# Machine-learning estimates for materials that may not exist (not first-principles results)

At the ML-r²SCAN+rVV10 with HSE06 band edges level, Si_P in Cd₃CeP₃ in P6₃/mmc, no. 194 (at the allowed chemical potentials that minimize its formation energy) (remark: further charges may be stable) shows a ΔHf (EF = E_VBM + Eg/2) of 0.84 eV.
According to ML-r²SCAN with HSE06 band edges, Sn_P in BeLiP in P4/nmm, no. 129 (at the allowed chemical potentials that minimize its formation energy) (remark: further charges may be stable) has a ΔHf (EF = E_VBM + Eg/2) of 1.66 eV.
At the ML-r²SCAN+rVV10 with HSE06 band edges level, a vanadium dopant on an Al site in Al₂K₂STe₃ in C2, no. 5 (at the allowed chemical potentials that minimize its formation energy) (remark: further charges may be stable) shows a ΔHf (EF = E_VBM + Eg/2) of 0.74 eV.
At the ML-r²SCAN with HSE06 band edges level, Mn on Ge's site in LiGe3SbSe5 in R3m (in the growth that favours it most) (remark: further charges may be stable) shows a ΔHf (EF = E_VBM + Eg/2) of -0.08 eV.
At the ML-r²SCAN with HSE06 band edges level, Fe_F in Al₃Cs₂F₁₂Li in R3̄m, no. 166 (at the allowed chemical potentials that minimize its formation energy) (remark: further charges may be stable) shows a ΔHf (EF = E_VBM + Eg/2) of 2.25 eV.
At the ML-r²SCAN with HSE06 band edges level, F on O's site in CaTe2O5 in P21/c (in the growth that favours it most) (remark: further charges may be stable) shows a ΔHf (EF = E_VBM + Eg/2) of 0.72 eV.
According to an ML model of the study of a defect (r²SCAN, against HSE06's band edges), Hᵢ in AlAsGeO₆ in P1, no. 1 (remark: further charges may be stable) has a ΔEf of the defect at midgap under optimal growth conditions for its formation of 0.44 eV.
According to an ML model of the study of a defect (r²SCAN+rVV10, against HSE06's band edges), interstitial Ag in Zn2Be8PoTe9 in P1 (remark: further charges may be stable) has a ΔEf of the defect at midgap under optimal growth conditions for its formation of 2.24 eV.
According to ML-r²SCAN with HSE06 band edges, O_P in Ca₄P₈Sr in C2/m, no. 12 (at the allowed chemical potentials that minimize its formation energy) (remark: further charges may be stable) has a ΔHf (EF = E_VBM + Eg/2) of 1.78 eV.
According to ML-r²SCAN+rVV10 with HSE06 band edges, Ni on Cu's site in Cu2CdSiTe4 in I-42m (in the growth that favours it most) (remark: further charges may be stable) has a ΔHf (EF = E_VBM + Eg/2) of 1.27 eV.
At the ML model of the study of a defect (r²SCAN, against HSE06's band edges) level, interstitial H in MgHgSi2As4 in I-4 (remark: further charges may be stable) shows a ΔEf of the defect at midgap under optimal growth conditions for its formation of 1.46 eV.
According to ML-r²SCAN with HSE06 band edges, Se_In in AgInSe₂ (AISe) in Pna2₁, no. 33 (at the allowed chemical potentials that minimize its formation energy) (remark: further charges may be stable) has a ΔHf (EF = E_VBM + Eg/2) of 1.47 eV.